Estimated by a model fitted to DFT

Calculations on a TiSi2(010) [Cmcm]/Nb5Se4(110) [I4/m] stack with ML-estimated r2SCAN+rVV10 yield a W_sep of 2.3 J m⁻². Calculations on an Ag(111) [Fm-3m]/K(110) [Im-3m] stack with ML-estimated r2SCAN+rVV10 yield a W_sep of 0.9 J m⁻². Calculations on a TeO3(11-20) [R-3c]/TaBO4(110) [I4_1/amd] stack with ML-estimated r2SCAN+rVV10 yield a W_sep of 1.6 J m⁻². With ML-estimated r2SCAN+rVV10, we obtain for a TaAs(101) [I4_1md]/Mo3Si(111) [Pm-3n] stack a W_sep of 3.9 J m⁻². Calculations on P63/mmc Mg(0001) on P-3m1 SrMg2As2(0001) with ML-estimated r2SCAN+rVV10 (remark: this method failed a lab check: work of separation) yield a W_sep of 0.7 J m⁻². With ML-estimated r2SCAN+rVV10, we obtain for a NbN(100) [Fm-3m]/GaN(100) [F-43m] stack (remark: this method failed a lab check: work of separation) a W_sep of 4 J m⁻². With ML-estimated r2SCAN+rVV10, we obtain for a Ti3AlC2(0001) [P6_3/mmc]/CaIn2P2(0001) [P6_3/mmc] stack (remark: this method failed a lab check: work of separation) a W_sep of 2.8 J m⁻². Calculations on a film of AgMg(110) on ruthenium diboride-type OsB2(210) with ML-estimated r2SCAN+rVV10 (remark: this method has passed no lab check, and failed one on pairs that react) yield a W_sep of 2.4 J m⁻². Calculations on a NiGe(001) [Pnma]/Mo3Ge(100) [Pm-3n] stack with ML-estimated r2SCAN+rVV10 yield a W_sep of 3.5 J m⁻². With ML-estimated r2SCAN+rVV10, we obtain for a Bi2Te2Se(0001) [R-3m]/Ga2O3(0001) [R-3c] stack a W_sep of 0.4 J m⁻². With ML-estimated r2SCAN+rVV10, we obtain for a HfO2(001) [P4_2/nmc]/Ba2MgWO6(100) [Fm-3m] stack a W_sep of 1.3 J m⁻². Calculations on a CuSe2(101) [Pnnm]/LaCuO2(11-20) [R-3m] stack with ML-estimated r2SCAN+rVV10 (remark: this method failed a lab check: work of separation) yield a W_sep of 0.6 J m⁻². Calculations on P-6m2 MoP(0001) on Fm-3m YSe(100) with ML-estimated r2SCAN+rVV10 yield a W_sep of 2.6 J m⁻². Calculations on a SrMg(110) [Pm-3m]/Nb2C(100) [Pnma] stack with ML-estimated r2SCAN+rVV10 yield a W_sep of 2.2 J m⁻². With ML-estimated r2SCAN+rVV10, we obtain for a PtSi(100) [Pnma]/ZrSiS(001) [P4/nmm] stack a W_sep of 0.8 J m⁻². With ML-estimated r2SCAN+rVV10, we obtain for a MnF2(100) [P4_2/mnm]/SrAl4O7(110) [C2/c] stack a W_sep of 1.2 J m⁻².